Estimates, from a fitted model

Columns: ML-estimated band gap [eV]; ML-estimated energy of formation [eV/atom]
Na2HfWS6 | 1.8, -1.2
Sr2CsCu3Se5 | 0.9, -1.1
NaLaSe3 | 1.8, -1.6
Sb4(TeS)3 | 0.74, -0.21
Nb2PbFe2O9 | 2.0, -2.2
Ge3Bi0.6Sb2.4O10.5 | 3.6, -1.7
Ge2S5 | 3.1, -0.37
BaBrO2Sb | 3.5, -2.2
AlV3O9 | 2.6, -2.5
Ca3InSe4Cl | 2.8, -1.9
Sc3CuGeSe6.94O0.06 | 1.4, -1.3
LiPbAlS3 | 2.5, -1.1
MnCu7Se5I | 1.1, -0.30
Fe0.5Sc0.5ClO | 2.4, -2.4
SnPd2S6 (C2/m, no. 12) | 1.2, -0.37
HgGe3SeO10 | 3.5, -1.3
Na4MgP2 (R-3m) | 1.6, -0.56
LaCe2P2O9F3 | 3.6, -3.5
K2Cd3(B4O7)4 | 4.5, -2.5
Ba1.714Hg0.01H2.447Cl | 3.1, -1.3
Gd5As2S9Cl3 | 2.5, -1.8
MgZnSi2As3.99P0.01 | 1.9, -0.32
CsCl0.9I0.1 | 7.4, -2.3
SbS3 | 1.9, -0.22
Na2Se6Si1.2Sn0.8Zn | 2.4, -0.8
KDy(SO4)2 | 7.4, -2.4
Tl6CuTe1.9Mo0.1O10 | 2.3, -1.0
Si2CdAg4S7 | 2.6, -0.54
NaAg3Se2 | 0.9, -0.42
ScAsO4 | 5.6, -2.6
Hg0.06Cd0.94Te (P6_3mc, no. 186) | 1.3, -0.49
Cd2RuO4 | 0.9, -1.3